Q: What does ML-r2SCAN give for CuAlSeS (I2_12_12_1, orthorhombic)?
A: The electronic permittivity is 6.45.

Task: estimate the ML-r2SCAN result for Ag2SbF5 (Cmcm, orthorhombic).
Answer: hole mass 3.7 m_e

Q: What does ML-r2SCAN give for Ir3Mg on amorphous SiO2 (remark: a learned potential made the glass; this method failed a lab check)?
A: The effective work function is 3.71 eV.

Q: What does ML-r²SCAN+rVV10 give for P-421c Pd4Se(001) on Fm-3m MnO(100) (remark: this method failed a lab check)?
A: The work of separation is 1.80 J/m².

Task: estimate the ML-r2SCAN result for SrCa6Ag2 (C2/m).
Answer: plasma frequency 3.32 eV

Q: What does ML-r²SCAN+rVV10 give for bilayer VCuTe2 (remark: this method failed a lab check)?
A: The work of separation is 0.361 J/m².

Q: What does ML-r2SCAN give for the (101) surface of Ni2VGa (I4/mmm)?
A: The work function is 4.67 eV.

Q: What does ML-r2SCAN give for the AlGaAs2(001)–TiAl3 interface?
A: The interface energy is 0.95 J/m².

Task: estimate the ML-DD-RSH-CAM result for substitutional lithium on the magnesium site (Li_Mg) in Ba2MgC6Se6N6 (R-3, rhombohedral) (remark: further charges may be stable).
Answer: transition level above valence band (0/-1) 1.09 eV

Task: estimate the ML-r²SCAN+rVV10 result for RbNdSe2 (R-3m, rhombohedral) (absolute temperature 300 K).
Answer: isotopically pure lattice thermal conductivity 3.3 W/(m K)

Q: What does ML-r²SCAN+rVV10 with HSE06 band edges give for single-layer ZrNCl in contact with ZrC(100) (remark: this method failed a lab check)?
A: The electron barrier is 0.05 eV.

Q: What does ML-HSE06 give for Fe2InIrO6 (P-3m1)?
A: The predicted band gap is 1.26 eV.

Task: estimate the ML-r2SCAN result for Mg3Sc2Zn3Ag4Au4 (C2/m, monoclinic).
Answer: formation energy -0.39 eV per atom

Task: estimate the ML-r²SCAN+rVV10 with HSE06 band edges result for cubic NdHg(110)/orthorhombic YAlO3(110), lattice match 3 (remark: this method failed a lab check; 4f levels left out).
Answer: electron barrier 2.56 eV

Task: estimate the ML-r²SCAN+rVV10 result for the (11-1) surface of Cs2Y2USe6 (Cm).
Answer: ionization potential 3.83 eV

Task: estimate the ML-r2SCAN result for the Dy2Se3(010) surface (Fddd, orthorhombic) (remark: 4f levels left out).
Answer: ionization potential 5.52 eV

Task: estimate the ML-r²SCAN+rVV10 result for Li6P6Pd9Se8S6O18 (P21).
Answer: formation energy -1.40 eV per atom

Q: What does ML-r²SCAN+U give for a neutral Ni vacancy in Sr2NiMoO6 (I4/m) (Ni-rich)?
A: The formation energy is 4.61 eV.

Q: What does ML-RPBE give for the Ca4Co2Sn5(001) surface (Amm2, orthorhombic)?
A: The adsorption energy of H by RPBE is -0.21 eV.

Q: What does ML-HSE06 give for Ba3Sc2NpO9 (P-3m1, trigonal)?
A: The electronic permittivity is 4.26.

Q: What does ML-r²SCAN+rVV10 give for bilayer PdAs2Se4 (remark: this method failed a lab check)?
A: The work of separation is 0.368 J/m².

Task: estimate the ML-r²SCAN+rVV10 result for R3m BaTiO3(11-20) on Pa-3 CuS2(100) (remark: this method failed a lab check).
Answer: work of separation 0.61 J/m²

Q: What does ML-HSE06 give for the (20-1) surface of NiFe2(AsO4)2(OH)2 (C2/m) (from the bulk band edges)?
A: The ionization potential is 8.82 eV.

Q: What does ML-r²SCAN+rVV10 give for bilayer MnSe2O5(OH) (remark: this method failed a lab check)?
A: The work of separation is 0.347 J/m².